Machine-learning estimates for materials that may not exist (not first-principles results):

[ML-DFT (r2SCAN)] rhombohedral Ag4 Al3 Ga12 In2 [R-3m]: E_f = 0.08 eV/atom
[ML-r2SCAN+rVV10 with HSE06 band edges] film of CdP2(100) (Pna21) on P2O5(100) (Pnma): VBM of the film relative to the substrate = 6.07 eV
[ML-r2SCAN+rVV10] a-Mg0.54Nb0.46Ox (remark: a learned potential made the glass): mass density = 4.24 g cm⁻³
[ML-DFT (r2SCAN)] tetragonal Ba2 F15 La3 Ra1 [P4/mmm]: high-frequency dielectric constant = 2.47